Please note that all values here are machine-learned estimates of the indicated method's results, not actual calculations or measurements. Some random noise has been added.

Applied to a complex of one Na atom in place of a host B atom and the Cr_i defect at nearest-neighbour separation in BAs (F-43m), ML-HSE06 gives the neutral-state binding energy as about 2.9 eV.
Result for SnO2 with substitutional Ga on the Sn site sitting right next to an interstitial Au atom, ML-HSE06 level, binding energy (neutral pair relative to its separate neutral parts, positive if bound): 2.0 eV.
The short answer is that the ML-HSE06 defect binding energy (pair and separate parts all uncharged, positive means bound) for litharge-type SnO with an extra C atom between lattice sites sitting right next to F occupying one O site is 0.4 eV.
Note on MoS2 (P63/mmc) containing O on the S sublattice and a single Pd interstitial as nearest neighbours: neutral-pair binding energy (positive when the pair is more stable than its separate neutral parts) with ML-HSE06 is 0.8 eV.
For the Se_O substitutional defect with Sc at a site normally held by La as its nearest neighbour in LaAlO3, the pair binding strength (energy by which the neutral pair lies below its separate neutral constituents) at the ML-HSE06 level of theory is 1.8 eV.
Our ML-HSE06 estimate of the neutral-pair binding energy for the 1NN complex of Y on the B sublattice with a single Nb atom replacing B in bulk hexagonal BN is 1.6 eV.
Property: neutral binding energy (referenced to the two isolated neutral defects, positive if pairing is favoured); system: the Ag_In substitutional defect and Cl occupying one P site on neighbouring sites in zinc-blende InP; ML-HSE06 value: 2.4 eV.
